Estimates from a network trained on simulations

| Crystal | Symmetry | Theory | Remark | Result |
|---|---|---|---|---|
| Fd-3m CoCr2O4(100) on P63/mmc Na3P(0001) | - | ML-r2SCAN+rVV10 | this method failed a lab check | interface separation energy 1.55 J/m2 |
| Gd2 O1 Se2 | Pnma | ML-r²SCAN | - | shear modulus G 31.9 GPa |